Estimates, from a fitted model

# ML-estimated Debye temperature Θ_D [K]
LaZn1.7Si0.3 | 255
HgInY3Te7 | 179
InFe2C | 378
rhombohedral Mn2Sr5B6 [R-3m, #166] | 317
Sn2CuTe4 | 158
NiVAs | 359
PbNi2La2 | 196
TlFeTe2 | 141
PtGdSi3 | 351
Ba0.01Sr0.99Cu2GeSe4 | 239
Cu2AuZr | 287
niobium subcarbide (Nb2C) | 494
Pd2YSi | 279
hexagonal DyTeIn [P6_3/mmc, #194] | 192
Cu2CaSb2 | 234
InBe13 | 889